an ML model of a dielectric-dependent hybrid+SOC gives the junction between Ca0.5Pb0.5HfO3 and K0.5Na0.5TaO3, coherently strained to (001)-oriented Y0.5Bi0.5Sc0.75Lu0.25O3 (remark: this method failed a lab check) a valence band offset Ev(Ca0.5Pb0.5HfO3) − Ev(K0.5Na0.5TaO3) of 1.1 eV. an ML model of a dielectric-dependent hybrid+SOC predicts that the junction between β-(In0.125Ga0.875)2O3 and β-AlIn0.25Ga0.75O3, coherently strained to (010)-oriented β-Ga2O3 (remark: this method failed a lab check) has a valence band offset Ev(β-In0.25Ga1.75O3) − Ev(β-AlIn0.25Ga0.75O3) of 0.0 eV. an ML model of a dielectric-dependent hybrid+SOC gives the junction between β-(Al0.25Ga0.75)2O3 and β-Al0.75In0.25GaO3, coherently strained to (001)-oriented β-AlGaO3 (remark: this method failed a lab check) a valence band offset Ev(β-Al0.5Ga1.5O3) − Ev(β-Al0.75In0.25GaO3) of 0.0 eV. an ML model of a dielectric-dependent hybrid+SOC predicts that the junction between β-Al0.75In0.5Ga0.75O3 and β-(Al0.125Ga0.875)2O3, coherently strained to (−201)-oriented β-Al1.5In0.25Ga0.25O3 (remark: this method failed a lab check) has a valence band offset Ev(β-Al0.75In0.5Ga0.75O3) − Ev(β-Al0.25Ga1.75O3) of 0.4 eV. an ML model of a dielectric-dependent hybrid+SOC predicts that the junction between AgTaO3 and PbSn0.25Ti0.75O3, coherently strained to (001)-oriented GdScO3 (remark: this method failed a lab check) has a valence band offset Ev(AgTaO3) − Ev(PbSn0.25Ti0.75O3) of -0.3 eV. an ML model of a dielectric-dependent hybrid+SOC predicts that the junction between β-Lu2O3 and β-AlIn0.25Ga0.75O3, coherently strained to (001)-oriented β-Ga2O3 (remark: this method failed a lab check) has a valence band offset Ev(β-Lu2O3) − Ev(β-AlIn0.25Ga0.75O3) of 0.7 eV. an ML model of a dielectric-dependent hybrid+SOC predicts that the junction between β-(In0.125Ga0.875)2O3 and β-Al0.25In0.5Ga1.25O3, coherently strained to (−201)-oriented β-Al0.25Ga1.75O3 (remark: this method failed a lab check) has a valence band offset Ev(β-In0.25Ga1.75O3) − Ev(β-Al0.25In0.5Ga1.25O3) of -0.2 eV. an ML model of a dielectric-dependent hybrid+SOC predicts that the junction between β-Al0.25In0.5Ga1.25O3 and β-(In0.125Ga0.875)2O3, coherently strained to (−201)-oriented β-Ga2O3 (remark: this method failed a lab check) has a valence band offset Ev(β-Al0.25In0.5Ga1.25O3) − Ev(β-In0.25Ga1.75O3) of 0.2 eV. an ML model of a dielectric-dependent hybrid+SOC gives the junction between β-(Al0.75Ga0.25)2O3 and β-AlIn0.5Ga0.5O3, coherently strained to (001)-oriented β-Ga2O3 (remark: this method failed a lab check) a valence band offset Ev(β-Al1.5Ga0.5O3) − Ev(β-AlIn0.5Ga0.5O3) of -0.3 eV. an ML model of a dielectric-dependent hybrid+SOC gives β-AlGaO3/β-Ga2O3 on β-Al1.25Ga0.75O3(−201) (remark: this method failed a lab check) a valence band offset Ev(β-AlGaO3) − Ev(β-Ga2O3) of -0.2 eV. an ML model of a dielectric-dependent hybrid+SOC gives β-Al0.75In0.25GaO3/β-Al1.25In0.25Ga0.5O3 on β-Al1.25In0.5Ga0.25O3(001) (remark: this method failed a lab check) a valence band offset Ev(β-Al0.75In0.25GaO3) − Ev(β-Al1.25In0.25Ga0.5O3) of 0.2 eV. an ML model of a dielectric-dependent hybrid+SOC gives the junction between LaScO3 and BiLuO3, coherently strained to (001)-oriented AgNbO3 (remark: this method failed a lab check) a valence band offset Ev(LaScO3) − Ev(BiLuO3) of -1.1 eV.